However they are worded, all statements below give machine-learned estimates of the named method's results, not calculations or measurements. Some random noise has been added.

Within estimated DFT-HSE06, the binding energy (neutral defects, positive means attraction) for a complex of As on the Si site and an interstitial C atom in zinc blende Si$_{0.5}$Ge$_{0.5}$ (modeled as an ordered alloy) comes to 1.01 eV.
Estimated DFT-HSE06 predicts the E_bind (positive means attraction) for neutral pair from neutral constituents for an oxygen–germanium defect pair (O(i)–Ge(Be)) in wurtzite BeO to be about 4.4 eV.
The estimated r2SCAN+rVV10 functional places the relaxed separation energy per unit area for the In(101)/SiC(112̄0) (4H type) junction incorporating 6.5e14 atoms/cm² of chlorine (remark: this method failed its lab check) at about 1.51 J/m2.
Within estimated DFT-HSE06, the association energy (energy released on pairing) for neutral defects for Be on Ge's site next to interstitial Co in diamond-cubic Ge (Fd-3m) comes to 1.4 eV.
We report the estimated DFT-HSE06 incremental interstitial binding energy for a monovacancy with two Sn substituted in its first shell in Si with vanadium at an interstitial site attached (remark: all defects neutral) as 2.19 eV.
Note on an extra hafnium atom on the monolayer and silicon at a site normally held by Se on neighbouring sites in single-layer WSe₂: binding energy (separated minus paired, all defects neutral) with estimated DFT-HSE06 is about 1.1 eV.
Estimated DFT-r2SCAN predicts the interfacial work of separation for the NiAl(110)/FeB-structured TiB(210) stack with 1/4 ML of nitrogen between the layers (remark: not checked against measurements) to be about 1.7 J/m2.
The binding energy (positive if they attract) (between neutral defects) that estimated DFT-HSE06 assigns to a defect pair of Zn-site As and Te-site C in zinc-blende ZnTe is 2.7 eV.
For the chromium interstitial trapped by the vacancy-centred Sb4V cluster in silicon (Si) (remark: all defects neutral), the estimated DFT-HSE06 incremental interstitial binding energy is 1.2 eV.
The predicted impurity-modified work of separation for the Ti(0001)/VSi-terminated A15-structured V₃Si(001) boundary decorated with aluminum at 1.8 atoms per nm² (remark: not checked against measurements), using estimated DFT-r2SCAN, is 3.95 J/m2.
Density functional theory with estimated DFT-HSE06 puts the trapping energy (energy released when the neutral cluster binds one more neutral interstitial) for the complex formed when a single tungsten interstitial joins a single Al3V defect in diamond-cubic germanium at about 3.5 eV.
The work of separation (relaxed separated slabs minus the joined interface, per unit area, with the impurity on its preferred side) for an interface holding 5.1 atoms/nm² of chlorine between Sr(001) and orthorhombic perovskite-structured LaScO₃(100) (remark: this method failed a lab check: a work of adhesion's change between two substrates), according to estimated r2SCAN+rVV10, is about 1.0 J/m2.
Next is a single phosphorus atom replacing Si at the interface of VGe₂ on Si(100) (remark: an idealized interface), where estimated DFT-r2SCAN puts the segregation energy (energy change on moving the dopant from inside the semiconductor to its most stable interface site) at -0.8 eV.
The table lists the estimated DFT-r2SCAN segregation energy (dopant energy at the best interface site minus that inside the semiconductor) for interstitial titanium at the interface that Si(110) forms with Ti (remark: an idealized interface) as about -3.5 eV.
We report the estimated DFT-HSE06 interstitial trapping energy for an interstitial chromium atom bound to a vacant site bordered by four B in substitutional positions in diamond-cubic Ge (remark: all defects neutral) as 3.9 eV.
What does estimated DFT-r2SCAN give for the segregation energy (negative when the best interface site is more stable than a site inside the semiconductor) of the Cu_i defect at an interface site in the Au (fcc)/Ge(100) stack (remark: an idealized interface)? about -1.5 eV.
For Bi(0001) on monoclinic tungsten trioxide-structured WO₃(1̄01) with chlorine impurities at 6.2e14 cm⁻² where the two meet (remark: this method failed a lab check: a work of adhesion's change between two substrates), the film-substrate work of separation (including relaxation, with the impurity remaining on the surface where it is more stable) at the estimated r2SCAN+rVV10 level of theory is 0.5 J/m2.
Within estimated DFT-HSE06, the pairing energy (positive means attraction) for neutral pair from neutral constituents for Mo on Si's site next to interstitial Zr in diamond cubic Si (Fd-3m) comes to about 2.2 eV.
